In0.125Ga0.875As0.0625P0.9375/AlAs0.125P0.875 on AlAs0.5625P0.4375(001) by ML-HSE06+SOC (remark: this method failed a lab check) -> band offset VBM(In₀.₁₂₅Ga₀.₈₇₅As₀.₀₆₂₅P₀.₉₃₇₅) − VBM(AlAs₀.₁₂₅P₀.₈₇₅) 0.5 eV
a-HfSiO₄–crystalline CdW interface, interfacial oxygen 4.5 nm⁻² by ML-r2SCAN (remark: a learned potential made the glass) -> unrelaxed work of separation 1.5 J m-2